trigonal PbMgTeO6(11-20) surface (P-31c, No. 163) by ML-r2SCAN meta-GGA -> ionization potential 7.53 eV
Mg2ZnSeS2 (Cmc21), (130) surface by ML-r²SCAN+rVV10 -> ionization potential 6.52 eV